# Properties predicted by machine learning for known or invented materials (not first-principles results)

With ML-r2SCAN+rVV10 shifted to the HSE06 gap, we obtain for Y3BS6 (space group Cmc21) a threshold energy for direct absorption of 10 per micrometer of 3.7 eV.

Calculations on CoGa2Ti2 (space group Cmmm) with ML-DFT-r2SCAN yield a C13 of 92 GPa.

With ML-DFT-r2SCAN, we obtain for V3Rh6CaAs (space group R-3m) an intensity reflection coefficient at 550 nm of 60 %.

With ML-r2SCAN shifted to the HSE06 gap+SOC, we obtain for MoV7Bi8O32 (space group C2) a n_∞ of 2.4.

Calculations on InRbK2O3 (space group R-3c) with ML-r2SCAN+rVV10 and r2SCAN yield a mean polar LO phonon energy of 38 meV.

Calculations on Li3Sb2ScS6 (space group C2/m) with ML-r2SCAN+rVV10 shifted to the HSE06 gap yield a birefringence in the long-wavelength limit of 0.3.

Calculations on VNi3Hg2TeO10 (space group P-1) with ML-DFT-HSE06 yield a birefringence magnitude of 0.19.

With ML-DFT-r2SCAN, we obtain for Pt5Ga5V2Hf8 (space group P-6) a spin polarization at E_F of 4 %.